Task: estimate the ML-HSE06 + spin-orbit coupling result for an Al0.875Ga0.125As0.875P0.125/Si0.78125Ge0.21875 heterostructure, coherently strained to (110)-oriented ZnSe (remark: this method failed a lab check).
Answer: valence band offset (Al0.875Ga0.125As0.875P0.125 relative to Si0.78125Ge0.21875) -0.63 eV

Q: What does ML-HSE06 + spin-orbit coupling give for an In0.3125Ga0.6875As/In0.4375Al0.5625As0.875Sb0.125 heterostructure, coherently strained to (001)-oriented AlAs0.6875P0.3125 (remark: this method failed a lab check)?
A: The valence band offset (In0.3125Ga0.6875As relative to In0.4375Al0.5625As0.875Sb0.125) is 0.02 eV.

Q: What does ML-HSE06 + spin-orbit coupling give for Si0.6875Ge0.1875Sn0.125/Si0.84375Ge0.15625 on Si(001) (remark: this method failed a lab check)?
A: The valence band offset (Si0.6875Ge0.1875Sn0.125 relative to Si0.84375Ge0.15625) is 0.49 eV.

Q: What does ML-HSE06 + spin-orbit coupling give for an Al0.375Ga0.625As0.625P0.375/Al0.0625Ga0.9375As0.4375P0.5625 heterostructure, coherently strained to (001)-oriented AlAs0.4375P0.5625 (remark: this method failed a lab check)?
A: The valence band offset (Al0.375Ga0.625As0.625P0.375 relative to Al0.0625Ga0.9375As0.4375P0.5625) is -0.08 eV.

Q: What does ML-HSE06 + spin-orbit coupling give for Ge/GaP0.75Sb0.25 on Si0.03125Ge0.96875(001) (remark: this method failed a lab check)?
A: The valence band offset (Ge relative to GaP0.75Sb0.25) is 0.45 eV.

Task: estimate the ML-HSE06 + spin-orbit coupling result for Al0.1875Ga0.8125N/In0.125Al0.75Ga0.125N on ZnO(0001) (remark: this method failed a lab check).
Answer: valence band offset (Al0.1875Ga0.8125N relative to In0.125Al0.75Ga0.125N) 0.24 eV

Task: estimate the ML-HSE06 + spin-orbit coupling result for an InAs0.1875P0.8125/In0.1875Al0.75Ga0.0625As heterostructure, coherently strained to (001)-oriented GaAs (remark: this method failed a lab check).
Answer: valence band offset (InAs0.1875P0.8125 relative to In0.1875Al0.75Ga0.0625As) 0.17 eV

Q: What does ML-HSE06 + spin-orbit coupling give for an InAs/AlAs0.5P0.5 heterostructure, coherently strained to (001)-oriented Al0.75Ga0.25As (remark: this method failed a lab check)?
A: The valence band offset (InAs relative to AlAs0.5P0.5) is 1.03 eV.

Q: What does ML-HSE06 + spin-orbit coupling give for AlAs/In0.5625Al0.1875Ga0.25As on InAs(001) (remark: this method failed a lab check)?
A: The valence band offset (AlAs relative to In0.5625Al0.1875Ga0.25As) is -0.22 eV.

Q: What does ML-HSE06 + spin-orbit coupling give for an In0.625Al0.375P/MgS0.3125Se0.6875 heterostructure, coherently strained to (110)-oriented InP (remark: this method failed a lab check)?
A: The valence band offset (In0.625Al0.375P relative to MgS0.3125Se0.6875) is 1.46 eV.

Task: estimate the ML-HSE06 + spin-orbit coupling result for an In0.125Al0.875As0.0625P0.9375/In0.5Ga0.5As0.1875P0.8125 heterostructure, coherently strained to (001)-oriented GaAs (remark: this method failed a lab check).
Answer: valence band offset (In0.125Al0.875As0.0625P0.9375 relative to In0.5Ga0.5As0.1875P0.8125) -0.48 eV

Task: estimate the ML-HSE06 + spin-orbit coupling result for an InP/CdS0.8125Te0.1875 heterostructure, coherently strained to (001)-oriented GaAs (remark: this method failed a lab check).
Answer: valence band offset (InP relative to CdS0.8125Te0.1875) 0.33 eV